# Learned estimates of DFT results for materials that may not exist (not simulated directly)

When Cs2PtI2Cl2 (Pmm2, orthorhombic) is calculated with ML-r2SCAN+rVV10 shifted to the HSE06 gap, the direct absorption edge (α = 1 μm⁻¹) is 3.80 eV.

When AsS (I222, orthorhombic) is calculated with ML-r2SCAN+rVV10 shifted to the HSE06 gap, the direct absorption edge (α = 1 μm⁻¹) is 2.58 eV.